Task: estimate the ML-r2SCAN with HSE06 band edges result for PdIn/Si(001), with interfacial Ba (remark: this method failed a lab check).
Answer: E_c − E_F at the interface 0.52 eV